Rough figures, taken from calculations and perturbed at random

We ran approximate HSE06 on Al on Hf's site next to interstitial F in monoclinic HfO2 (remark: Al_Hf–F_i(0) can rearrange into a lower defect; Al_Hf–F_i can rearrange into a lower defect; the host may rearrange around F_i(0); F_i can rearrange into a lower defect) and found that its defect-pair binding energy for Al_Hf(0) + F_i(0) → Al_Hf–F_i(0) is 2.08 eV.